The ML-estimated band gap exhibited by Tl4FeTe6S is 0.71 electron volts.
The ML-estimated elastic constant C44 exhibited by NbVRe is 97 GPa.
The ML-estimated band gap exhibited by In2Sb3Se7Cl is 1.46 electron volts.
The ML-estimated band gap exhibited by GaGeS is 1.96 electron volts.
The ML-estimated a-axis lattice constant exhibited by barium thallium copper selenide (BaTl1.5Cu0.5Se2) (I4/mmm) is 5.658 Å.
The ML-estimated band gap exhibited by KSb3(MoO6)2 is 3.66 electron volts.
The ML-estimated a-axis lattice constant exhibited by RbNa2VF6 (Fm-3m) is 8.94 Å.
The ML-estimated a-axis lattice constant exhibited by LiSi0.39Mg0.61 (Fd-3m) is 8.18 Å.